Estimates for ideal, clean interfaces

estimated r²SCAN+rVV10 gives Hf-ended SrHfO3(010) (orthorhombic perovskite type) covered by CuZn(110) (remark: this method failed a lab check: a work of adhesion's change between two substrates) a work of separation of 1.13 J/m². estimated r²SCAN+rVV10 gives PtIn2(111) [Fm-3m] deposited on Ir(110) [Fm-3m] a work of separation of 3.53 J/m². estimated r²SCAN+rVV10 predicts that WN(0001) [P-6m2] deposited on FeCo(110) [Pm-3m] has a work of separation of 5.86 J/m². estimated r²SCAN+rVV10 gives La(001) on ZnO(11−20) (wurtzite structure) (remark: this method failed a lab check: a work of adhesion's change between two substrates) a work of separation of 2.29 J/m². estimated r²SCAN+rVV10 gives NdGa2(10-11) [P6/mmm] deposited on NdScO3(001) [Pnma] (remark: this method failed a lab check: work of separation) a work of separation of 1.47 J/m². estimated r²SCAN+rVV10 gives R-3 Mo3Te4(10-11) on Pbcn W2C(111) a work of separation of 2.23 J/m². estimated r²SCAN+rVV10 gives V(100) [Im-3m] deposited on PaN(100) [Fm-3m] a work of separation of 3.39 J/m². estimated r²SCAN+rVV10 gives P-3m1 Co2AlSi2(0001) on P63/mmc Co(0001) a work of separation of 3.78 J/m².